# ML estimates for possibly hypothetical materials (not first-principles results)

At the ML-DFT (r2SCAN) level, DyMnSe2 (Pnnm) (remark: 4f moments left out) shows a largest atomic moment of 4.3 μB.

At the ML-r2SCAN+U level, CaCo3Si4O12 (P1) shows a largest atomic moment of 2.67 μB.

At the ML-r2SCANh level, CuFeVO6 (P-42_1m) shows a largest atomic moment of 3.33 μB.

At the ML-DFT (r2SCAN) level, MnS2 (P-31m) shows a largest atomic moment of 3.02 μB.